# Properties predicted by machine learning for known or invented materials (not simulated directly)

At the ML-HSE level, CrNBr3 (P-1, No. 2) shows an estimated electronic band gap of 2.30 eV.

At the ML-r2SCAN+rVV10 level, RbWAs4 (C2) (temperature: 300) shows an isotope-pure κph at T = 300 K, averaged over directions (BTE, r2SCAN) of 1.64 W m-1 K-1.

At the ML-r²SCAN level, a neutral selenium vacancy in Ta2Ca2Se7 (P-1, No. 2) (Se-rich limit) shows a ΔEf of 2.50 eV.

According to ML-r2SCAN with HSE06's shift, amorphous antimony-selenium-sulfur (37 at.% Sb, 13 at.% Se and 50 at.% S) (remark: a learned potential made the glass; this method failed a lab check) has an estimated Eg (Tauc) of 1.68 eV.

At the ML-HSE level, CdLi2GeS4 (I-42m, No. 121) shows an estimated electronic band gap of 3.44 eV.

According to ML-r²SCAN, GaCuRhPd (F-43m, No. 216) has a formation energy per atom of -0.47 eV/atom.

At the ML-r²SCAN level, a neutral technetium vacancy in TcEr (Pm-3m, No. 221) (Tc-rich limit) shows a ΔEf of 0.12 eV.

According to ML-r²SCAN, one chromium and one vanadium atom with their lattice sites swapped in V4CrO8 (P63/mmc, No. 194) (charge: 0) has a close anti-site pair energy of 0.39 eV.

At the ML-r²SCAN level, a dilute Y solute in Ru (Fm-3m) shows an impurity solution energy relative to its pure element of 1.07 eV.

At the ML-r²SCAN level, Pt2Pd2Ca2P3 (I-4m2, No. 119) shows a formation energy per atom of -1.03 eV/atom.

At the ML-HSE level, Ba2SiO4 (P63, No. 173) shows an estimated electronic band gap of 5.98 eV.

According to ML-r²SCAN, Ir2ScAgO6 (Imm2, No. 44) has a ρ(300 K) of 72 μΩ cm.